Estimates, from a fitted model

Columns: ML-estimated energy gap [eV]; ML-estimated static permittivity; ML-estimated enthalpy of formation from the elements [eV atom⁻¹]
Pb0.9Sr0.1Te: 0.44, 282, -0.48
Sc3GaO6: 5.7, 13.8, -3.53
Ba2ScGaS5: 2.9, 14.2, -1.99
Cs3Bi0.6Sb1.4Br9: 2.4, 13.5, -1.31
BaScNaS3: 2.9, 15.0, -2.13
Ca3PBr3: 3.2, 8.9, -2.07
Tm3CoO6: 2.6, 13.3, -3.31
Pm-3m CsBaCl3: 7.8, 8.7, -2.69
Cs2AgBiBr0.98F5.02: 3.2, 12.6, -2.20
Sr2Ag4Sb2Te7O16: 2.7, 12.5, -1.23
KAs0.37P0.63OF4: 6.4, 5.2, -2.75
Sr2ZrMnTi2O10: 2.3, 51, -3.21
Ba7Au3O9I5: 2.7, 9.5, -2.07
KAl3P2O10: 7.7, 6.1, -3.07
RbNa2As0.53P0.47S4: 3.0, 8.2, -1.05
La0.56Bi1.44S3: 1.0, 56, -0.89